Surrogate-model predictions

compound & method & remark & result \\
\hline
tetragonal TiGa₃ (101)/hexagonal MoC (112̄0) stack & estimated r2SCAN+rVV10 & - & work of interfacial separation 3.54 J/m2 \\
cubic Ta₃Al₂C (100)/cubic Nb₃Ge (100) stack & estimated r2SCAN+rVV10 & - & work of interfacial separation 4.79 J/m2 \\
Fm-3m Pd(111) on Pbcn AlTaO4(010) & estimated r2SCAN+rVV10 & this method failed a lab check: work of separation & work of interfacial separation 1.3 J/m2 \\
I4/mmm VNi3(001) on P-3m1 AgScSe2(10-12) & estimated r2SCAN+rVV10 & this method failed a lab check: work of separation & work of interfacial separation 2.16 J/m2 \\
BeO (112̄0) (wurtzite structure)/CuAu (101) interface & estimated r2SCAN+rVV10 & this method failed a lab check: a work of adhesion's change between two substrates & work of separation (WoS) 0.65 J/m2 \\
Y₂Si₂O₇ (110) (thortveitite structure)/Ce (111) interface & estimated r2SCAN+rVV10 & this method failed a lab check: a work of adhesion's change between two substrates & work of separation (WoS) 1.33 J/m2 \\
orthorhombic Mo₂C (101)/hexagonal Ti₂AlC (0001) stack & estimated r2SCAN+rVV10 & - & work of interfacial separation 4.56 J/m2 \\
cubic Rh (100)/cubic GaP (111)A stack & estimated r2SCAN+rVV10 & this method failed a lab check: work of separation & work of interfacial separation 3.17 J/m2 \\
P-3m1 Sm2O2S(0001) on C2/m Gd3BiO3(001) & estimated r2SCAN+rVV10 & - & work of interfacial separation 1.14 J/m2 \\
P42/mnm TiO2(100) on Cmce LaOS(201) & estimated r2SCAN+rVV10 & - & work of interfacial separation 0.98 J/m2 \\
hexagonal Ti₃SiC₂ (0001)/tetragonal OsAl₂ (101) stack & estimated r2SCAN+rVV10 & this method failed a lab check: work of separation & work of interfacial separation 3.83 J/m2 \\
hexagonal Er (101̄0)/trigonal ZrSe₂ (0001) stack & estimated r2SCAN+rVV10 & this method failed a lab check: work of separation & work of interfacial separation 2.27 J/m2 \\
cubic HoTl (111)/cubic Nb (111) stack & estimated r2SCAN+rVV10 & - & work of interfacial separation 2.99 J/m2 \\
trigonal Zr₅Te₆ (112̄0)/cubic SrZrO₃ (110) stack & estimated r2SCAN+rVV10 & this method failed a lab check: work of separation & work of interfacial separation 1.67 J/m2 \\
cubic MgPd (100)/hexagonal Ti (101̄0) stack & estimated r2SCAN+rVV10 & - & work of interfacial separation 4.1 J/m2 \\
Cmcm BaPd(010) on P63/mcm Hf5Ge3(10-11) & estimated r2SCAN+rVV10 & - & work of interfacial separation 1.78 J/m2 \\
BaWO₄ (101) (scheelite structure)/Ce (001) interface & estimated r2SCAN+rVV10 & this method failed a lab check: a work of adhesion's change between two substrates & work of separation (WoS) 0.81 J/m2 \\
hexagonal NiAs (101̄0)/rhombohedral MnTiO₃ (0001) stack & estimated r2SCAN+rVV10 & this method failed a lab check: work of separation & work of interfacial separation 0.7 J/m2 \\
cubic Cu (100)/tetragonal ZnSnP₂ (100) stack & estimated r2SCAN+rVV10 & this method failed a lab check: work of separation & work of interfacial separation 1.71 J/m2 \\
tetragonal MoSi₂ (001)/orthorhombic TiB (101) stack & estimated r2SCAN+rVV10 & - & work of interfacial separation 4.38 J/m2 \\
C2/m TaAs2(20-1) on C2/c GdNbO4(110) & estimated r2SCAN+rVV10 & this method failed a lab check: work of separation & work of interfacial separation 0.63 J/m2 \\
cubic TmTl (100)/tetragonal Cr₅B₃ (112) stack & estimated r2SCAN+rVV10 & - & work of interfacial separation 3.71 J/m2 \\
Fm-3m MgO(100) on Pmn21 Cu2HgSiSe4(110) & estimated r2SCAN+rVV10 & - & work of interfacial separation 0.27 J/m2 \\
hexagonal Ti (0001)/orthorhombic CaCl₂ (100) stack & estimated r2SCAN+rVV10 & this method failed a lab check: work of separation & work of interfacial separation 0.99 J/m2 \\